Estimated by a model fitted to DFT

* cubic Y2O3 (Ia-3), nearest-neighbor pair of a Sn atom occupying an Y site and substitutional Ni on the Y sublattice: ML-HSE06 binding energy (positive if they attract) (Fermi level at the conduction band's bottom) -0.52 eV
* SiGe, ordered as zinc blende (the real alloy is random), Pd_Si-V_Si pair: estimated HSE06 energy released by the reaction Pd_Si(0) + v_Si(0) → Pd_Si–v_Si(0) 0.68 eV
* bixbyite In2O3 (Ia-3), Ca at an In site beside substitutional As on the In sublattice: ML-HSE06 neutral binding energy 2.47 eV
* 4H-SiC, substitutional Te on the Si site as a nearest neighbour of the Te-on-Si substitution: surrogate HSE06 binding energy of the pair in charge state +2 0.31 eV
* zincite (ZnO), nearest-neighbor pair of a Cu_i interstitial and a Se_O substitution: surrogate HSE06 stabilization energy of the pair in Se_O(0) + Cu_i(+1) → Se_O–Cu_i(+1) 0.26 eV
* 2H-AlN, substitutional Br on the N sublattice next to Y in place of one Al atom: surrogate HSE06 binding energy, neutral complex from neutral partners 0.33 eV
* InGaZnO4 (P2/m), Ta-on-Ga substitution and Y on the In sublattice on neighbouring sites, an ordered alloy: ML-estimated HSE06 neutral binding energy 0.14 eV
* baddeleyite (ZrO2), Si_Zr-Sn_Zr pair: ML-predicted HSE06 fixed-charge binding energy (q = -2) 0.66 eV
* ferroelectric orthorhombic HfO2, Si on Hf's site next to interstitial F: ML-predicted HSE06 energy lowering upon pairing, Si_Hf(+1) + F_i(+1) → Si_Hf–F_i(+2) 0.56 eV
* diamond cubic Si, Se_Si-Fe_i complex: ML-estimated HSE06 binding energy of the +2 complex 0.16 eV
* β-Ga2O3 (C2/m), I_O-Te_O pair: estimated HSE06 binding energy for I_O(+1) + Te_O(+4) → I_O–Te_O(+5) -0.73 eV
* zinc-blende GaAs, Si on As's site next to Te on As's site: ML-estimated HSE06 binding energy (positive if they attract) (Si_As(-1) + Te_As(+1) → Si_As–Te_As(0)) 0.28 eV
* Hf0.5Zr0.5O2 in hafnia's polar orthorhombic form, with Hf and Zr in alternate (001) planes, nearest-neighbor pair of a W_Zr substitution and B on the Zr site: surrogate HSE06 energy gain upon B_Zr(-1) + W_Zr(+2) → B_Zr–W_Zr(+1) 0.92 eV
* rhombohedral LaAlO3 (R-3c), single As atom replacing Al and S substituting for O side by side: ML-estimated HSE06 charge-conserving binding energy for As_Al(+2) + S_O(+4) → As_Al–S_O(+6) -1.12 eV
* zinc-blende InP, extra N atom between lattice sites in the first coordination shell of an interstitial H atom: estimated HSE06 Fermi-level-dependent binding energy at the conduction band's bottom 1.84 eV
* wurtzite GaN, vacant N site and the Li interstitial side by side: surrogate HSE06 energy released by the reaction v_N(-1) + Li_i(+1) → v_N–Li_i(0) 1.29 eV
* bulk 2H-MoS2, complex of a beryllium atom occupying a molybdenum site and a vacancy on the sulfur site: surrogate HSE06 reaction energy gain for Be_Mo(-2) + v_S(-1) → Be_Mo–v_S(-3) 0.37 eV
* cubic BN, complex of one Al atom in place of a host B atom and one Cl atom in place of a host N atom at nearest-neighbour separation: ML-estimated HSE06 pair binding energy at total charge 0 0.48 eV
* quartz-type GeO2, single C interstitial in the first coordination shell of a single La atom replacing Ge: ML-estimated HSE06 binding energy of the complex formed via La_Ge(+1) + C_i(+2) → La_Ge–C_i(+3) 0.42 eV
* quartz (SiO2) (P3221), Ga on Si's site next to Sn on Si's site: ML-HSE06 charge-conserving binding energy for Ga_Si(0) + Sn_Si(0) → Ga_Si–Sn_Si(0) 0.15 eV
* zinc-blende ZnS, single Zr atom replacing Zn in the first coordination shell of Zr at a site normally held by Zn: ML-predicted HSE06 defect-pair binding energy for Zr_Zn(+1) + Zr_Zn(+1) → Zr_Zn–Zr_Zn(+2) 0.53 eV
* wurtzite BeO, 1NN complex of Te on the O sublattice with the Be monovacancy: ML-predicted HSE06 fixed-charge binding energy (q = +3) 5.86 eV
* rock-salt MgO, Ag_Mg-Co_i pair: estimated HSE06 binding energy for Ag_Mg(0) + Co_i(+2) → Ag_Mg–Co_i(+2) 0.63 eV
* α-Al2O3, Zn on Al's site next to interstitial Be: ML-HSE06 energy lowering upon pairing, Zn_Al(-1) + Be_i(0) → Zn_Al–Be_i(-1) 0.4 eV
* In0.5Ga0.5As, with In and Ga in alternate (001) planes (the real alloy is mostly random), Na on the In sublattice directly beside a vacancy left by a missing As atom: surrogate HSE06 fixed-charge binding energy (q = -1) 1.16 eV
* C-type Sc2O3, Li occupying one Sc site next to an extra Be atom between lattice sites: ML-HSE06 complex binding energy with E_F at mid-gap 2.19 eV
* germanium, antimony atom occupying a germanium site paired with a copper atom at an interstitial site: ML-predicted HSE06 E_B (neutral) -0.11 eV
* B3 AlAs, tantalum on the aluminum site paired with substitutional tellurium on the arsenic sublattice: ML-estimated HSE06 energy lowering upon pairing, Ta_Al(0) + Te_As(+1) → Ta_Al–Te_As(+1) 0.37 eV
* β-Si3N4, Cd on Si's site next to Mg on Si's site: ML-predicted HSE06 binding energy (attraction positive) for Cd_Si(-2) + Mg_Si(-2) → Cd_Si–Mg_Si(-4) -2.12 eV